{"formula": "YTi5HgRh", "sg": "#10", "xc": "ML-r²SCAN", "formation energy from the elements [eV/atom]": -0.28}
{"formula": "Ag2Ga2OS3", "sg": "C2", "xc": "an ML model of an optimally tuned hybrid with spin-orbit coupling", "estimated bandgap energy [eV]": 2.42}
{"formula": "α-Ga2O3(11-20) covered by WIr", "xc": "ML-r2SCAN with HSE06 band edges", "remark": "this method failed a lab check", "E_c − E_F at the interface [eV]": 0.79}
{"formula": "HfTi2Al2", "sg": "P4/mbm", "case": "(201) surface", "xc": "an ML model of the study of adsorption in HSE06+D4 (starting from r2SCAN's structures)", "adsorption energy of hydrogen from HSE06 with the D4 dispersion correction [eV]": -1.40}
{"formula": "andalusite (Al2SiO5)", "case": "Cl_{O} center, in the growth that favours it most", "xc": "ML-r2SCAN with HSE06 band edges", "remark": "further charges may be stable", "formation energy with the Fermi level at midgap [eV]": 1.40}
{"formula": "amorphous SiO2/HfO2 with an oxide layer of 75% Sn and 25% Sm", "xc": "ML-r²SCAN", "remark": "a learned potential made the glass; this method failed a lab check; the HfO2 is largely crystalline", "threshold voltage shift [V]": -0.137}
{"formula": "ordered AgIn0.5Al0.5O2", "sg": "#12", "case": "V_{In} center", "xc": "ML-r2SCAN with HSE06 band edges", "remark": "further charges may be stable", "(0/-1) CTL above the VBM [eV]": 0.87}
{"formula": "YIn3P2N2", "sg": "#8", "xc": "ML-r²SCAN", "directionally averaged lattice thermal conductivity κ_l at 300 K for a monoisotopic composition (Peierls–Boltzmann equation, r2SCAN) [W/m-K]": 14.6}
{"formula": "Si20.7La10.5Sn3.9O64.9 glass", "xc": "ML-r2SCAN+rVV10", "remark": "a learned potential made the glass", "elastic modulus (E) [GPa]": 74}
{"formula": "Na4TiS4", "sg": "Pnma", "case": "(011) surface", "xc": "ML-r2SCAN+rVV10", "surface energy [J m⁻²]": 0.40}
{"formula": "GeSiAsTe glass (atomic ratio Ge:Si:As:Te = 73:3:13:11)", "xc": "an ML model of a learned potential", "ρ_mass [g/cc]": 4.95}
{"formula": "Ca6V2N6H", "sg": "#148", "xc": "ML-HSE06", "estimated bandgap energy [eV]": 1.11}
{"formula": "titanium carbide(100) slab", "sg": "#225", "xc": "an ML model of the study of adsorption in HSE06+D4 (starting from r2SCAN's structures)", "adsorption energy of oxygen from HSE06 with the D4 dispersion correction [eV]": 0.28}
{"formula": "RaBa2MgSi2O8", "sg": "P-3m1", "xc": "ML-r²SCAN", "electron effective mass m* [m0]": 0.48}
{"formula": "In28.7Zn14.1O57.2 glass", "xc": "ML-r2SCAN+rVV10", "remark": "a learned potential made the glass", "mass density ρ_m [g/cc]": 6.57}
{"formula": "MoFe2P12", "sg": "Pbcn", "case": "Sc on P's site, in the growth that favours it most", "xc": "ML-r2SCAN with HSE06 band edges", "remark": "further charges may be stable", "formation energy with the Fermi level at midgap [eV]": 3.04}